Within ML-DFT-r2SCAN, the interchange of one Cr atom and one Ge atom in zirconium chromium germanide (ZrCr6Ge6) [Amm2] (charge: 0) is found to have an energy required to interchange two atoms on nearby lattice sites of 1.99 eV.
The interchange of one Si atom and one Mg atom in yttrium magnesium silicide (YMg2Si2) [I4/mmm] (charge: 0) was studied in ML-DFT-r2SCAN, where its energy required to interchange two atoms on nearby lattice sites equals 1.55 eV.
The interchange of one S atom and one Hg atom in HgS (mercury sulfide) [F-43m] (charge: 0) was studied in ML-r2SCAN+rVV10, where its energy required to interchange two atoms on nearby lattice sites equals 3.40 eV.
The interchange of one Zr atom and one Ni atom in nickel zirconium selenide (NiZrSe2) [P2/m] (charge: 0) was studied in ML-DFT-r2SCAN, where its energy required to interchange two atoms on nearby lattice sites equals 3.15 eV.
Ga and Y on each other's sites in Y6GaSiSb4 [P-3m1] (charge: 0) was studied in ML-r2SCAN+rVV10, where its energy required to interchange two atoms on nearby lattice sites equals 3.19 eV.
Within ML-DFT-r2SCAN, the interchange of one Ir atom and one Sr atom in strontium iridium oxide (SrIrO3) [Pnma] (charge: 0) is found to have an energy required to interchange two atoms on nearby lattice sites of 3.69 eV.
Within ML-DFT-r2SCAN, the interchange of one Ca atom and one V atom in CaV2O6 (calcium metavanadate) [Pbcn] (charge: 0) is found to have an energy required to interchange two atoms on nearby lattice sites of 3.31 eV.
The interchange of one Ir atom and one Ge atom in CrNi2Ge3Ir6 [Fd-3m] (charge: 0) was studied in ML-DFT-r2SCAN, where its energy required to interchange two atoms on nearby lattice sites equals 1.53 eV.
The interchange of one Au atom and one Sb atom in lanthanum gold antimonide (La3Au3Sb4) [I-43d] (charge: 0) was studied in ML-r2SCAN+rVV10, where its energy required to interchange two atoms on nearby lattice sites equals 3.18 eV.
In and Al on each other's sites in Ca3Al3In2GaAs8 [P21/c] (charge: 0) was studied in ML-DFT-r2SCAN, where its energy required to interchange two atoms on nearby lattice sites equals 0.12 eV.
Within ML-r2SCAN+rVV10, the interchange of one As atom and one O atom in C14H8Pd2As6O [C2/c] (charge: 0) is found to have an energy required to interchange two atoms on nearby lattice sites of 2.17 eV.
Within ML-DFT-r2SCAN, the interchange of one P atom and one Zn atom in Ag2ZnP2O7 (silver zinc pyrophosphate) [P42/mnm] (charge: 0) is found to have an energy required to interchange two atoms on nearby lattice sites of 3.91 eV.
The interchange of one Al atom and one In atom in intermetallic Mg11In3Al4 [Fm-3m] (charge: 0) was studied in ML-DFT-r2SCAN, where its energy required to interchange two atoms on nearby lattice sites equals 0.13 eV.
Within ML-DFT-r2SCAN, the interchange of one Cu atom and one Ge atom in La9TbCo12Cu2Ge14 [I4/mmm] (charge: 0) is found to have an energy required to interchange two atoms on nearby lattice sites of 0.75 eV.
The interchange of one O atom and one S atom in Bi2OS2 [P4/nmm] (charge: 0) was studied in ML-r2SCAN+rVV10, where its energy required to interchange two atoms on nearby lattice sites equals 2.03 eV.
The interchange of one Hf atom and one La atom in intermetallic La2HfIn9 [P4/mmm] (charge: 0) was studied in ML-DFT-r2SCAN, where its energy required to interchange two atoms on nearby lattice sites equals 0.32 eV.
Within ML-DFT-r2SCAN, Co and Ge on each other's sites in CaCo2Ge2 [I4/mmm] (charge: 0) is found to have an energy required to interchange two atoms on nearby lattice sites of 2.55 eV.
Within ML-DFT-r2SCAN, the interchange of one Zr atom and one Nb atom in hafnium zirconium niobium phosphide (HfZrNb6P4) [Pm-3m] (charge: 0) is found to have an energy required to interchange two atoms on nearby lattice sites of 0.01 eV.
The interchange of one Ti atom and one Ta atom in tantalum titanium niobium oxide (TaTiNbO4) [Aea2] (charge: 0) was studied in ML-r2SCAN+U, where its energy required to interchange two atoms on nearby lattice sites equals 0.37 eV.
Within ML-DFT-r2SCAN, the interchange of one Cu atom and one Ga atom in intermetallic Zr5CuGa3 [P63/mcm] (charge: 0) is found to have an energy required to interchange two atoms on nearby lattice sites of 0.53 eV.
Within ML-DFT-r2SCAN, the interchange of one B atom and one N atom in Ti5B4N [Immm] (charge: 0) is found to have an energy required to interchange two atoms on nearby lattice sites of 0.22 eV.
The interchange of one Zr atom and one Au atom in intermetallic Zr6Tc5Au [Immm] (charge: 0) was studied in ML-DFT-r2SCAN, where its energy required to interchange two atoms on nearby lattice sites equals 1.17 eV.
Mo and Ga on each other's sites in GaMo3N5 [P1] (charge: 0) was studied in ML-DFT-r2SCAN, where its energy required to interchange two atoms on nearby lattice sites equals 2.42 eV.
The interchange of one Ga atom and one Te atom in TeGa3 [P42/mnm] (charge: 0) was studied in ML-DFT-r2SCAN, where its energy required to interchange two atoms on nearby lattice sites equals 0.99 eV.